Ba2ZnN2 (I4/mmm), Al-for-Zn substitution (AlZn); ML-HSE06 (remark: further charges may be stable); ε(+1/0) − E_v 0.97 eV